Machine-learning estimates, not calculations

a TbMg(100)/Fe2B(101) stack was studied in ML-predicted r²SCAN+rVV10, where its W_sep equals 3.1 J/m².
a LaPd3(110)/PdHg(110) stack was studied in ML-predicted r²SCAN+rVV10, where its W_sep equals 2.5 J/m².
a Si(110)/Ca3SnO(110) stack was studied in ML-predicted r²SCAN+rVV10, where its W_sep equals 1.7 J/m².
Within ML-predicted r²SCAN+rVV10, Pbcn W2C(010) on Pm-3m ScAl3(111) is found to have a W_sep of 4.1 J/m².
Within ML-predicted r²SCAN+rVV10, a Mo2N(001)/RbAu(110) stack (remark: this method failed a lab check: work of separation) is found to have a W_sep of 1.2 J/m².
a WB(001)/Fe(110) stack was studied in ML-predicted r²SCAN+rVV10, where its W_sep equals 5.2 J/m².
a TiSi(001)/SmRh(110) stack was studied in ML-predicted r²SCAN+rVV10, where its W_sep equals 2.8 J/m².
a Ni3Sn4(001)/PbS(110) stack was studied in ML-predicted r²SCAN+rVV10 (remark: this method failed a lab check: work of separation), where its W_sep equals 1.1 J/m².
a CuAl2(101)/Hf5Te4(110) stack was studied in ML-predicted r²SCAN+rVV10, where its W_sep equals 1.3 J/m².
Within ML-predicted r²SCAN+rVV10, a MoB(001)/Ti3SiC2(0001) stack is found to have a W_sep of 5.2 J/m².
a KMgH3(100)/Sr2Ta2O7(010) stack was studied in ML-predicted r²SCAN+rVV10, where its W_sep equals 0.4 J/m².
a HfGe2(001)/CoGe(100) stack was studied in ML-predicted r²SCAN+rVV10, where its W_sep equals 2.6 J/m².
Within ML-predicted r²SCAN+rVV10, a Pd3B(001)/Bi(01-12) stack is found to have a W_sep of 1.8 J/m².
a LiTl(110)/AlAsO4(10-12) stack was studied in ML-predicted r²SCAN+rVV10 (remark: this method failed a lab check: work of separation), where its W_sep equals 2.6 J/m².
Within ML-predicted r²SCAN+rVV10, a Ta2Ni(110)/Co2B(110) stack is found to have a W_sep of 5.4 J/m².
an YPt3(111)/PtCoO2(0001) stack was studied in ML-predicted r²SCAN+rVV10, where its W_sep equals 5 J/m².
Within ML-predicted r²SCAN+rVV10, a WSi2(110)/ε-GaSe(0001) stack (remark: this method failed a lab check: work of separation) is found to have a W_sep of 0.5 J/m².
Within ML-predicted r²SCAN+rVV10, a Pt(110)/MnPd(101) stack is found to have a W_sep of 4.9 J/m².
an AgCuS(110)/Ba3Nb2O8(01-12) stack was studied in ML-predicted r²SCAN+rVV10, where its W_sep equals 0.7 J/m².
Im-3m Nb(111) on I4/mcm V5Si3(101) was studied in ML-predicted r²SCAN+rVV10, where its W_sep equals 4.4 J/m².
Within ML-predicted r²SCAN+rVV10, a HoAs(100)/SiGe(110) stack (remark: this method failed a lab check: work of separation) is found to have a W_sep of 1.2 J/m².
a MgAg(111)/TaC(100) stack was studied in ML-predicted r²SCAN+rVV10, where its W_sep equals 1.7 J/m².
Within ML-predicted r²SCAN+rVV10, Pm-3m NiAl(110) on Fd-3m Ge(100) (remark: this method failed a lab check: work of separation) is found to have a W_sep of 2.3 J/m².
Within ML-predicted r²SCAN+rVV10, an AgYTe2(101)/BaPdS2(010) stack is found to have a W_sep of 0.4 J/m².